{"formula": "orthorhombic Ag2BaSnS4 (001)/tetragonal AlGaAs2 (112) [zincblende (110)] interface", "xc": "ML-r²SCAN+rVV10 with HSE06 band edges", "band offset VBM(Ag2BaSnS4) − VBM(AlGaAs2) [eV]": 0.08}